Machine-learning estimates, not calculations

At the surrogate HSE06 level, a nearest-neighbor pair of a Na_i interstitial and substitutional S on the Si sublattice in diamond cubic Si (space group Fd-3m) shows a charge-conserving binding energy for S_Si(+1) + Na_i(+1) → S_Si–Na_i(+2) of -0.14 eV.

According to ML-estimated HSE06, an interstitial Li atom in the first coordination shell of substitutional Ta on the Ga site in zinc-blende GaAs has a pair binding energy (Ta_Ga(0) + Li_i(+1) → Ta_Ga–Li_i(+1)) of 0.19 eV.

At the surrogate HSE06 level, a Sn_Al substitution beside an In_Al substitution in α-Al2O3 shows a binding energy (positive if they attract) (Fermi level at mid-gap) of 0.03 eV.

At the ML-predicted HSE06 level, the complex formed by a substitutional Mg dopant and a substitutional vanadium dopant in diamond (C) shows a binding energy (positive if they attract) (Fermi level at the conduction band's bottom) of 0.62 eV.

According to ML-predicted HSE06, the Cu_i defect in the first coordination shell of the Ag-on-Mo substitution in 2H-MoS2 (space group P63/mmc) has a fixed-charge binding energy (q = -2) of 1.36 eV.

At the ML-HSE06 level, a complex of substitutional Ga on the Hf sublattice and an extra, interstitial Cu atom in HfZrO4 (space group Pc) (an ordered alloy) shows a binding energy of the -2 complex of 0.6 eV.

According to surrogate HSE06, a single Na interstitial immediately neighbouring Zn at a site normally held by Ge in zinc-blende SiGe (space group F-43m) (an ordered alloy) has a E_B (neutral) of 1.95 eV.

At the surrogate HSE06 level, Ca occupying one B site adjacent to substitutional N on the B site in hexagonal BN shows a binding energy (positive if they attract) (Ca_B(-1) + N_B(+1) → Ca_B–N_B(0)) of 2.57 eV.

At the ML-predicted HSE06 level, vanadium at an interstitial site complexed with substitutional W on the Hf site in monoclinic HfO2 (space group P21/c) shows an association energy (W_Hf^{2+} + vanadium_i^{2+} → (W_Hf-vanadium_i)^{4+}, positive means attraction) of -0.63 eV.

At the surrogate HSE06 level, a Mo atom occupying a Zr site next to a Si_Zr substitution in monoclinic ZrO2 shows a neutral binding energy of 0.12 eV.

According to surrogate HSE06, Lu in place of one Si atom paired with interstitial H in α-quartz SiO2 (space group P3221) has a charge-neutral pair binding energy of 5.85 eV.

According to estimated HSE06, a nearest-neighbor pair of hafnium in place of one indium atom and substitutional aluminum on the gallium sublattice in InGaZnO4 (space group P2/m) (an ordered alloy) has an energy lowering upon pairing, Al_Ga(0) + Hf_In(+1) → Al_Ga–Hf_In(+1) of 0.06 eV.

According to ML-HSE06, substitutional manganese on the aluminum sublattice paired with a Sc_Al substitution in wurtzite AlN (space group P63mc) has a reaction energy gain for Mn_Al(-1) + Sc_Al(0) → Mn_Al–Sc_Al(-1) of 0.07 eV.

According to ML-estimated HSE06, F at an O site paired with a Na_Si substitution in sinoite (Si2N2O) has a binding energy of the complex formed via F_O(+1) + Na_Si(-3) → F_O–Na_Si(-2) of 4.1 eV.

At the ML-estimated HSE06 level, a complex of Sc on the Si site and Sn substituting for C in 4H-SiC shows a binding energy (attraction positive) for Sc_Si(0) + Sn_C(+2) + h⁺ → Sc_Si–Sn_C(+3) of 1.53 eV.

According to ML-HSE06, P on Cu's site next to Te on O's site in cuprite (Cu2O) has a binding energy (positive if they attract) (P_Cu(+2) + Te_O(0) → P_Cu–Te_O(+2)) of 0.55 eV.

At the surrogate HSE06 level, the Mg_Ga-Cu_i pair in zinc-blende GaSb shows a reaction energy gain for Mg_Ga(-1) + Cu_i(+1) → Mg_Ga–Cu_i(0) of 0.37 eV.

According to ML-HSE06, Fe on Ga's site next to Zr on Ga's site in wurtzite GaN (space group P63mc) has a binding energy (attraction positive) for Fe_Ga(-1) + Zr_Ga(+1) → Fe_Ga–Zr_Ga(0) of 0.71 eV.

According to ML-HSE06, Hf on Ga's site next to interstitial Na in β-Ga2O3 (space group C2/m) has a neutral complex dissociation energy of -0.34 eV.

According to estimated HSE06, the Hf-on-In substitution in the first coordination shell of substitutional Se on the O site in bixbyite In2O3 has a complex binding energy with E_F at the conduction band's bottom of -0.17 eV.

According to ML-estimated HSE06, the Ge_Si-P_Si complex in beta-Si3N4 has a E_B (neutral) of 0.17 eV.

According to ML-estimated HSE06, the Hf_Ti-Be_i pair in rutile TiO2 has a binding energy (positive if they attract) (Fermi level at the host's own trapped hole's level) of -0.04 eV.

At the ML-estimated HSE06 level, the Cl_Te-Sb_Cd pair in cubic CdTe shows a pair binding energy at total charge 0 of 0.38 eV.

According to ML-estimated HSE06, In at a W site next to P at a Se site in bulk 2H-WSe2 has a defect-pair binding energy for In_W(0) + P_Se(0) → In_W–P_Se(0) of 0.46 eV.